Values estimated by a neural network for known or invented materials (not simulated directly):

At the ML-r2SCAN+rVV10 with HSE06 band edges level, the cubic ZrO2(111)/SiC(100) (F-43m) interface, lattice match 2 shows a CBO (ZrO2 − SiC) of 0.68 eV. At the ML-DFT (r2SCAN) level, Sr2NiSi2O7 (space group C2/c) shows a wavenumber of the most intense infrared band of 921 cm⁻¹.